Machine-learning estimates, not calculations

At the surrogate HSE06 hybrid DFT level, Hf on Ga's site next to interstitial F in wurtzite GaN [P63mc] shows a pairing energy (isolated defects minus complex) for neutral defects of 3.55 eV. At the estimated HSE06 hybrid DFT level, sodium replacing zirconium paired with interstitial nickel in monoclinic zirconia [P2$_{1}$/c] shows a pairing energy (isolated defects minus complex) for $\mathrm{Na_{Zr}}$ (q = -3) + $\mathrm{Ni_{i}}$ (q = 0) ⇌ ($\mathrm{Na_{Zr}}$–$\mathrm{Ni_{i}}$) (q = -3) of 0.76 eV. At the surrogate HSE06 hybrid DFT level, interstitial lithium paired with interstitial lithium in zinc-blende boron nitride shows a pairing energy (isolated defects minus complex) for $\mathrm{Li_{i}}$ (q = +1) + $\mathrm{Li_{i}}$ (q = +1) ⇌ ($\mathrm{Li_{i}}$–$\mathrm{Li_{i}}$) (q = +2) of -0.39 eV. According to surrogate HSE06 hybrid DFT, K on Zr's site next to interstitial Li in HfZrO4 [Pc] (an ordered alloy) has a pairing energy (isolated defects minus complex) for $\mathrm{K_{Zr}}$ (q = -3) + $\mathrm{Li_{i}}$ (q = +1) ⇌ ($\mathrm{K_{Zr}}$–$\mathrm{Li_{i}}$) (q = -2) of 0.8 eV.